The numbers that follow are not calculations or measurements: all are machine-learned estimates of what the specified method would give. Some random noise has been added.

Property: pairwise binding energy; system: Na on the Si sublattice adjacent to an empty Si lattice site in SiGe, ordered as zinc blende (the real alloy is random) (remark: all defects neutral); surrogate HSE06 value: 2.62 eV.
Going by surrogate HSE06, the incremental interstitial binding energy for a single Sc interstitial attached to the vacancy-dopant cluster Se3V in Si (remark: all defects neutral) should be 2.0 eV.
The surrogate HSE06 prediction for the neutral-pair binding energy (positive when the pair is more stable than its separate neutral parts) of the O-on-Mo substitution as a nearest neighbour of Cu occupying one Te site in monolayer MoTe2 is 1.7 eV.
Surrogate HSE06 | Cu on the Ge sublattice and a single Pd interstitial side by side in Ge | pair dissociation energy (energy needed to split the neutral pair into isolated neutral defects) | 1.1 eV
Surrogate HSE06 | the first-neighbour pair formed by substitutional Fe on the W site and a single C interstitial in bulk 2H-WSe2 | pair binding energy (energy of the isolated neutral defects minus that of the neutral pair) | 1.4 eV
If surrogate HSE06 is used for AlN containing C at a site normally held by Al and Ti substituting for Al as nearest neighbours, the resulting neutral-pair binding energy is 1.3 eV.
